Approximate values: calculated results with some random noise added.

In approximate PBE0, the transition level (+1/-2) above Ev associated with C on O's site next to Si on Hf's site in HfO2 (Pca21) is 4.0 eV.
In approximate r2SCAN with hybrid band edges, the electron barrier from WSe₂ into Ge₀.₉Zr₀.₁O₂ associated with a-Ge₀.₉Zr₀.₁O₂ deposited on ML WSe₂ (remark: a learned potential made the glass; this method failed its lab check) is 0.0 eV.
Going by approximate hybrid DFT (HSE06), the metastable acceptor level (0/-1) below Ec for the V(Hf)–V(O) pair in hafnium(IV) oxide (HfO₂) (Pca2₁) (remark: the host may rearrange around v_Hf–v_O(0)) should be about 4.84 eV.
The approximate PBE0 number for the transition level (-1/-3) below Ec of a vacancy of Ga next to a vacancy of O in β-Ga2O3 (C2/m) (remark: v_Ga–v_O can rearrange into a lower defect; at or just beyond a band edge in HSE06) is about 0.4 eV.
According to approximate hybrid DFT (HSE06), the donor level (+1/0) below Ec for the Sc(Hf)–Zr(Hf) pair in m-hafnium(IV) oxide equals about 5.2 eV.
The predicted partitioning energy (bulk In₀.₅Al₀.₅As minus bulk InP) for Te replacing As or P at the interface of In₀.₅Al₀.₅As grown on InP(001) (1.43×10¹⁴ atoms/cm²), using approximate DFT (r2SCAN), is about 0.0 eV.
Next is triclinic HfZrO₄ (001) [baddeleyite (001)] grown on CaCO₃ (101̄4), where approximate r2SCAN+rVV10 with HSE06 band edges puts the electron barrier from CaCO₃ into HfZrO₄ at -1.89 eV.
In the approximate r2SCAN+rVV10 with HSE06 band edges description of Y₃TaO₇ (110) grown on SrMg₂N₂ (0001), the hole barrier from Y₃TaO₇ into SrMg₂N₂ is about -2.3 eV.
Evaluating the E_bind (positive means attraction) for neutral defects for a vacancy of In next to a vacancy of O in InGaZnO4 (P2/m, an ordered alloy) (remark: the host may rearrange around v_In(0)) with approximate hybrid DFT (HSE06) gives about 4.7 eV.
Within approximate r2SCAN+rVV10 with HSE06 band edges, the hole barrier from PbI₂ into MgBr₂ for a vertical MgBr₂/PbI₂ heterostructure of monolayers (remark: this method failed a lab check: barrier for holes) comes to 1.06 eV.
If you need the E_bind (positive means attraction) for B(C)′ + F(C)• ⇌ (B(C)–F(C))× for B on C's site next to F on C's site in 4H-SiC (P63mc), approximate DFT (r2SCAN) gives about 0.5 eV.
Turning to SnO₂ (100) grown on LaOF (100), the approximate r2SCAN+rVV10 with HSE06 band edges electron barrier from LaOF into SnO₂ amounts to about -4.5 eV.
Our approximate r2SCAN+rVV10 with HSE06 band edges estimate of the hole barrier from SeO₂ into SiO₂ for SeO₂ (100) grown on SiO₂ (101) [P4₁2₁2] is 1.5 eV.
Evaluating the E_bind (positive means attraction) for Fermi level at the conduction band minimum for the V(C)–V(C) pair in 4H-carborundum with approximate hybrid DFT (HSE06) gives 1.4 eV.
